Properties predicted by machine learning for known or invented materials (not first-principles results):

Calculations on Sn incorporated on the As sublattice in KNa5AlAs3 in No. 12 with ML-HSE06 hybrid DFT (remark: further charges may be stable) yield a (0/-) charge transition level above the VBM of 0.74 eV.
Calculations on SrSi2PdSn in No. 129 with ML-r2SCAN meta-GGA yield a plasma energy of 4.63 eV.